Estimates from a network trained on simulations for materials that may not exist (not first-principles results):

Calculations on a C_P center in CdGa20P20S (P3) with ML-r2SCAN+rVV10 with HSE06 band edges (remark: further charges may be stable) yield an acceptor level (0/−) above Ev of 0.06 eV.

With ML-r2SCAN+rVV10 with HSE06 band edges, we obtain for a K_Ba center in BaYAgTe3 (Cmcm) (remark: further charges may be stable) an acceptor level (0/−) above Ev of 0.00 eV.

With ML-HSE06, we obtain for Al on Si's site in CdSiN2 (Pna21) (remark: further charges may be stable) an acceptor level (0/−) above Ev of 0.48 eV.

With ML-DD-RSH-CAM, we obtain for a V_Cu center in Cu2BaGeS4 (Pmn21) (remark: further charges may be stable) an acceptor level (0/−) above Ev of 0.25 eV.

With ML-HSE06, we obtain for a F_Se center in Ga2Se3 (gallium(III) selenide) (Cc) (remark: further charges may be stable) an acceptor level (0/−) above Ev of 1.37 eV.

With ML-r2SCAN with HSE06 band edges, we obtain for a V_Hg center in Cu2HgSiSe4 (Pmn21) (remark: further charges may be stable) an acceptor level (0/−) above Ev of 0.00 eV.

With ML-DD-RSH-CAM, we obtain for Co on Mg's site in MgAu2F8 (P21/c) (remark: further charges may be stable) an acceptor level (0/−) above Ev of 6.21 eV.

Calculations on a Cl_O center in AgVO3·H2O (Pnma) with ML-HSE06 (remark: further charges may be stable) yield an acceptor level (0/−) above Ev of 2.89 eV.

Calculations on a Ni_Mg center in Sr2MgBiSb (Cmc21) with ML-HSE06 (remark: further charges may be stable) yield an acceptor level (0/−) above Ev of 0.48 eV.

Calculations on Sn on Sb's site in TiNbSbO6 (Cc) with ML-HSE06 (remark: further charges may be stable) yield an acceptor level (0/−) above Ev of 1.30 eV.

With ML-r2SCAN with HSE06 band edges, we obtain for a N_Te center in RbInTe2 (I-42d) (remark: further charges may be stable) an acceptor level (0/−) above Ev of 0.63 eV.

With ML-HSE06, we obtain for a N_S center in CdAlSbS (R3m) (remark: further charges may be stable) an acceptor level (0/−) above Ev of 0.01 eV.

With ML-r2SCAN with HSE06 band edges, we obtain for an O_F center in YSF (yttrium fluorosulfide) (Pnma) (remark: further charges may be stable) an acceptor level (0/−) above Ev of 0.53 eV.

Calculations on Te vacancy in Nb2Te2O9 (Cc) with ML-r2SCAN with HSE06 band edges (remark: further charges may be stable) yield an acceptor level (0/−) above Ev of 1.42 eV.

Calculations on a F_i center in AlF3 (aluminum fluoride) (P63/m) with ML-r2SCAN with HSE06 band edges (remark: further charges may be stable) yield an acceptor level (0/−) above Ev of 4.09 eV.

Calculations on Sb on In's site in CuMg2InSe4 (I-42m) with ML-r2SCAN with HSE06 band edges (remark: further charges may be stable) yield an acceptor level (0/−) above Ev of 1.86 eV.

With ML-HSE06, we obtain for an Ir_Si center in Ag2ZnSiTe4 (I-4) (remark: further charges may be stable) an acceptor level (0/−) above Ev of 0.76 eV.

With ML-DD-RSH-CAM, we obtain for an In_Si center in KNa2YSi6O15 (Imma) (remark: further charges may be stable) an acceptor level (0/−) above Ev of 3.96 eV.

With ML-HSE06, we obtain for a Mg_Al center in ordered AlSb0.5P0.5 (I-42d) (remark: further charges may be stable) an acceptor level (0/−) above Ev of 0.15 eV.

Calculations on a C_O center in KNaPrNbO5 (P4/nmm) with ML-HSE06 (remark: further charges may be stable; 4f levels left out) yield an acceptor level (0/−) above Ev of 3.08 eV.

Calculations on Ca on La's site in CaLa2O4 (C2/c) with ML-r2SCAN with HSE06 band edges (remark: further charges may be stable) yield an acceptor level (0/−) above Ev of 0.85 eV.

Calculations on an Au_Cd center in Cd2Si2AsP3 (C2) with ML-r2SCAN with HSE06 band edges (remark: further charges may be stable) yield an acceptor level (0/−) above Ev of 0.40 eV.

With ML-HSE06, we obtain for a F_S center in SiSeS (Cmmm) (remark: further charges may be stable) an acceptor level (0/−) above Ev of 2.02 eV.

Calculations on a Ti_Al center in YAl3(BO3)4 (YAB) (R32) with ML-DD-RSH-CAM (remark: further charges may be stable) yield an acceptor level (0/−) above Ev of 7.14 eV.